Estimates from a network trained on simulations.

Calculations on a (11-1)-oriented surface of GdNbS4 [C2/c] (from the bulk band edges) with ML-r²SCAN yield an ionization potential of 6.08 eV.